# Neural-network predictions for possibly hypothetical materials (not calculations)

When the a-ZrO$_2$–AlCr interface, with 7 O/nm² at the interface is calculated with ML-r2SCAN (remark: a learned potential made the glass), the unrelaxed work of separation is 3.00 J/m².
We ran ML-r2SCAN on the a-Al$_2$O$_3$–largely disordered SbAu interface (remark: a learned potential made the glass) and found that its unrelaxed work of separation is 0.44 J/m².
When the a-Al$_2$O$_3$–largely disordered Tc$_3$Zr interface is calculated with ML-r2SCAN (remark: a learned potential made the glass), the unrelaxed work of separation is 3.34 J/m².
When crystalline HfCaN2 on amorphous Al2O3 is calculated with ML-r2SCAN (remark: a learned potential made the glass), the unrelaxed work of separation is 1.92 J/m².
We ran ML-r2SCAN on MoNb on amorphous SiO2 (remark: a learned potential made the glass) and found that its unrelaxed work of separation is 2.02 J/m².
We ran ML-r2SCAN on the a-HfSiO$_4$–Ti$_3$Ir interface (remark: a learned potential made the glass) and found that its unrelaxed work of separation is 2.82 J/m².
When the a-ZrO$_2$–Hf$_3$Mn interface is calculated with ML-r2SCAN (remark: a learned potential made the glass), the unrelaxed work of separation is 4.28 J/m².
When crystalline IrNb on amorphous Al2O3 with 4.5 O/nm² between them is calculated with ML-r2SCAN (remark: a learned potential made the glass), the unrelaxed work of separation is 2.97 J/m².
When the a-ZrO$_2$–largely disordered VZr interface, with 7 O/nm² at the interface is calculated with ML-r2SCAN (remark: a learned potential made the glass), the unrelaxed work of separation is 3.43 J/m².
We ran ML-r2SCAN on the a-Al$_2$O$_3$–Re$_3$Mg interface (remark: a learned potential made the glass) and found that its unrelaxed work of separation is 2.01 J/m².
When the a-HfO$_2$–AgTi interface is calculated with ML-r2SCAN (remark: a learned potential made the glass), the unrelaxed work of separation is 2.24 J/m².
We ran ML-r2SCAN on BaAu on amorphous Al2O3 (remark: a learned potential made the glass) and found that its unrelaxed work of separation is 1.75 J/m².